# ML estimates for materials that may not exist

Task: estimate the ML-HSE06 result for FeTi2O6 [P42/mnm, #136].
Answer: electronic permittivity 7.66